ML estimates for possibly hypothetical materials (not first-principles results).

Compound; Space group; System; Functional; Result
Cu2CdGeTe3Se; Cm; (010) surface; ML-RPBE; RPBE ΔE_ads(*Cl) -0.31 eV
Sr3Y2P4(015) surface; Immm, No. 71; -; an ML model of the study of adsorption in HSE06 (starting from r2SCAN's structures); HSE06 adsorption energy of CO -1.00 eV